Machine-learning estimates (not first-principles results):

When Bi2S3(100) (Pnma) deposited on Zn3P2(100) (P42/nmc) is calculated with ML-r2SCAN+rVV10 with HSE06 band edges, the valence band offset Ev(Bi2S3) − Ev(Zn3P2) is -1.6 eV.
When GeSe(100) (Pnma) deposited on InSe(0001) (P63/mmc) is calculated with ML-r2SCAN+rVV10 with HSE06 band edges, the valence band offset Ev(GeSe) − Ev(InSe) is 0.8 eV.
When La2O2Se(01-11) (P-3m1) deposited on SnTe(100) (Fm-3m) is calculated with ML-r2SCAN+rVV10 with HSE06 band edges, the valence band offset Ev(La2O2Se) − Ev(SnTe) is -1.9 eV.
We ran ML-r2SCAN+rVV10 with HSE06 band edges on CsAuCl3(001) (I4/mmm) deposited on Ge(100) (Fd-3m), fit 4 and found that its valence band offset Ev(CsAuCl3) − Ev(Ge) is -0.8 eV.
When Al5C3N(0001) (P63/mmc) deposited on Si(100) (Fd-3m) is calculated with ML-r2SCAN+rVV10 with HSE06 band edges, the valence band offset Ev(Al5C3N) − Ev(Si) is -1.1 eV.
We ran ML-r2SCAN+rVV10 with HSE06 band edges on Fm-3m NaBr(100) on I41/a BaWO4(001) and found that its valence band offset Ev(NaBr) − Ev(BaWO4) is 1.2 eV.
We ran ML-r2SCAN+rVV10 with HSE06 band edges on RbH(110) (Fm-3m) deposited on CuInSe2(101) (I-42d) and found that its valence band offset Ev(RbH) − Ev(CuInSe2) is -1.0 eV.
We ran ML-r2SCAN+rVV10 with HSE06 band edges on NdSF(001) (P4/nmm) deposited on K3AuO(100) (Pm-3m) (remark: 4f levels left out) and found that its valence band offset Ev(NdSF) − Ev(K3AuO) is -1.6 eV.